# Predictions of a model fitted to DFT for materials that may not exist

crystal; symmetry; method; imaginary part of the interband dielectric function at 1.5 eV
orthorhombic Sr3Y3LaTe8; No. 71; ML-r²SCAN+rVV10; 0.66
tetragonal Sc5InSn4; No. 123; ML-r2SCAN; 18.9
orthorhombic RhBi; No. 62; ML-r2SCAN; 26.5
orthorhombic Zr6Cu5Ga; No. 71; ML-r2SCAN; 22.2
orthorhombic PtAg4; No. 68; ML-r2SCAN; 11.2
Ca2Ir2Ge; P63/mmc; ML-r2SCAN; 15.6
orthorhombic HfPtAuY5; No. 22; ML-r2SCAN; 24.6
cubic ScMg2Au; No. 216; ML-r2SCAN; 22.4
tetragonal SrCa3Zn2Ga3; No. 129; ML-r2SCAN; 24.3
orthorhombic GePt2Se2; No. 72; ML-r2SCAN; 18.5
orthorhombic La2Pb3Ga; No. 69; ML-r2SCAN; 27.0
orthorhombic Ti3CSe; No. 63; ML-r2SCAN; 26.6
tetragonal Zr4N5; No. 87; ML-r2SCAN; 1.60
Zr6RhP2; P-62m; ML-r2SCAN; 32.2
rhombohedral Mg2NiRuZn6; No. 166; ML-r2SCAN; 19.9
monoclinic Sc6Te3SeS2; No. 12; ML-r2SCAN; 13.0